Approximate values: calculated results with some random noise added.

The approximate r²SCAN functional places the energy of segregation from the germanium interior to the interface for Li as an interstitial at the interface of Ge on Si(110) (0.8×10¹⁴ per cm²) at about 0.0 eV.
The approximate HSE06 result for the ΔE_seg (GaN bulk → interface) of the S-on-N substitutional defect at the interface of In0.25Ga0.75N on (0001)-oriented GaN (at a coverage of 2.85 × 10¹⁴ atoms cm⁻²) is about -0.49 eV.
In the approximate HSE06 description of B incorporated on Al or Ga sites at the Al0.25Ga0.75As/GaAs(001) heterojunction interface (at a coverage of 1.56 × 10¹⁴ atoms cm⁻²), the ΔE_seg (GaAs bulk → interface) is -0.1 eV.
Q: What is the approximate r²SCAN ΔE_seg (In0.5Ga0.5As bulk → interface) for Si in place of Ga or In at the interface of In0.5Ga0.5As on InP(001) (1.43×10¹⁴ per cm²) (remark: another sort of site lies lower)? A: about 0.06 eV.
Checked the approximate HSE06 ΔE_seg (AlAs bulk → interface) for interstitial F at the AlAs/GaAs(001) interface (at a coverage of 1.56 × 10¹⁴ atoms cm⁻²) and got about -0.08 eV.
Estimated ΔE_seg (In0.5Al0.5P bulk → interface) for Sn substituting for Al, Ga or In at the In0.5Al0.5P/In0.5Ga0.5P(001) interface (at a coverage of 0.78 × 10¹⁴ atoms cm⁻²) (approximate r²SCAN): -0.16 eV.
Approximate r²SCAN predicts the energy of segregation from the silicon interior to the interface for Be in place of Ge or Si at the interface of Ge on Si(110) (0.8×10¹⁴ per cm²) to be -1.2 eV.
For the energy of segregation from the germanium interior to the interface of Si in place of Ge at the interface of GaAs on Ge(110) (1.46×10¹⁴ per cm²), approximate r²SCAN yields -0.1 eV.
In the approximate r²SCAN description of Cd substituting for Al, Ga or In at the In0.5Al0.5As/In0.5Ga0.5As(001) interface (at a coverage of 0.72 × 10¹⁴ atoms cm⁻²), the ΔE_seg (In0.5Ga0.5As bulk → interface) is about 0.1 eV.
In the approximate HSE06 description of F as an interstitial at the interface of GaAs on Ge(110) (1.46×10¹⁴ per cm²), the ΔE_seg (GaAs bulk → interface) is about -0.12 eV.
Within approximate HSE06, the ΔE_seg (Al0.5Ga0.5As bulk → interface) for F as an interstitial at the interface of Al0.5Ga0.5As on GaAs(001) (1.56×10¹⁴ per cm²) comes to -0.1 eV.
Result for the Si-on-Si0.75Ge0.25(001) heterojunction with Sb incorporated on an interfacial Ge or Si lattice site (at a coverage of 1.66 × 10¹⁴ atoms cm⁻²) (remark: the alloy is an ordered stand-in), approximate r²SCAN level, energy of segregation from the silicon interior to the interface: -0.07 eV.
If approximate r²SCAN is used for a substitutional Sb impurity (Ge or Si site) at the Ge-on-Si(001) interface (at a coverage of 1.69 × 10¹⁴ atoms cm⁻²), the resulting energy of segregation from the germanium interior to the interface is about -0.16 eV.
The approximate r²SCAN energy of segregation from the germanium interior to the interface for N in place of Ge or Si at the interface of Ge on Si(111) (1.95×10¹⁴ per cm²) (remark: another sort of site lies lower) is -0.5 eV.
The approximate r²SCAN ΔE_seg (Si0.5Ge0.5 bulk → interface) for Mg replacing Ge or Si at the interface between Si0.5Ge0.5 and the Si(110) substrate (at a coverage of 1.19 × 10¹⁴ atoms cm⁻²) (remark: another sort of site lies lower; the alloy is an ordered stand-in) is 0.0 eV.
